Machine-learning estimates, not calculations

Calculations on zinc chloride (100) on barium fluoride (110) with estimated r2SCAN+rVV10 yield a work of separation of 0.7 J/m².

Calculations on P4/mbm Mo3B2(100) on I41/amd Sn(101) with estimated r2SCAN+rVV10 yield a work of separation of 3.2 J/m².

With estimated r2SCAN+rVV10, we obtain for tetrapalladium sulfide (110) on Ti3InN(100) a work of separation of 4 J/m².

Calculations on gallium(111) on Nb3Te4(10-10) with estimated r2SCAN+rVV10 yield a work of separation of 1.3 J/m².

Calculations on P63/mmc K3Bi(10-10) on R3m MoS2(0001) with estimated r2SCAN+rVV10 yield a work of separation of 0.3 J/m².

With estimated r2SCAN+rVV10, we obtain for zirconium disilicide (021) on Ir3Si(110) a work of separation of 5.3 J/m².

With estimated r2SCAN+rVV10, we obtain for Pnma Ni2Ge(101) on Immm Li2PdO2(001) (remark: this method failed a lab check: work of separation) a work of separation of 1 J/m².

With estimated r2SCAN+rVV10, we obtain for indium tantalate (110) on RbSmSe2(10-14) a work of separation of 0.9 J/m².